A fitted model's guesses for real and hypothetical materials (not first-principles results):

We ran ML-r²SCAN on trigonal Pd₅TeHg₃ (P3̄1m) and found that its estimated band gap Eg is 0.00 eV.
When cobalt sulfarsenide (010) [Pca2₁] on bismuth telluride (0001) [R3̄m] is calculated with ML-r2SCAN+rVV10 with HSE06 band edges, the Ev(CoAsS) - Ev(Bi₂Te₃) is -0.43 eV.
We ran ML-r2SCAN with HSE06 band edges on a nickel monosilicide/gallium nitride (0001) Schottky junction (remark: this method failed a lab check) and found that its Schottky barrier height for electrons is 0.89 eV.
When the (301) monoclinic Zn₅CN₂ surface (P2₁) is calculated with ML-r2SCAN+rVV10, the specific surface energy is 1.03 J/m².
When orthorhombic IrPt₂O₆ (Pnnm) is calculated with ML-r²SCAN, the formation enthalpy is -0.70 eV/atom.
We ran ML-r²SCAN on BaLa2CrN4 (Cmcm) and found that its formation enthalpy is -1.22 eV/atom.
When Sc5C4N (R-3m) is calculated with ML-r²SCAN, the bulk modulus B is 169 GPa.
When Co-Fe-B metallic glass (16 at.% Fe and 6 at.% B, balance Co) is calculated with ML-r²SCAN (remark: a learned potential made the glass), the formation energy per atom (E_form) is 0.08 eV/atom.
We ran ML-r²SCAN on MgTe2O5 (P42/nbc) (remark: without LO-TO splitting) and found that its highest Γ-point phonon frequency is 820 cm⁻¹.
We ran ML-r2SCAN+rVV10 with HSE06 band edges on AlGa₃N₄(010) [Cm] [wurtzite (11-20)] on K₂PtS₂(001) [Immm] and found that its Ev(AlGa₃N₄) - Ev(K₂PtS₂) is -1.47 eV.
When the (20-21) surface of Mg2PtGe (P63/mmc) is calculated with ML-r²SCAN, the specific surface energy is 1.04 J/m².
When amorphous magnesium titanium hafnium oxide (Mg₀.₃₇Ti₀.₃₅Hf₀.₂₈O₁.₆₃) is calculated with ML-r2SCAN+rVV10 (remark: a learned potential made the glass), the formation energy per atom (E_form) is -3.35 eV/atom.
We ran ML-r2SCAN+U on hexagonal Cr₈Pa₇Sr₂Ba₁₄O₄₆ (P6₃/mmc) (for T = 300 K) and found that its kL (no isotope scattering) is 2.06 W/(m·K).
We ran ML-r2SCAN+rVV10 with HSE06 band edges on a copper(110) contact to single-layer zirconium diselenide (remark: this method failed a lab check) and found that its Schottky barrier height for electrons is 0.24 eV.
We ran ML-r2SCAN+rVV10 on monoclinic C₅H₅BBrNO₂ (P2₁/c) and found that its formation enthalpy is -0.48 eV/atom.
We ran ML-r²SCAN on orthorhombic InRuCuSc (Pmmm) and found that its estimated band gap Eg is 0.00 eV.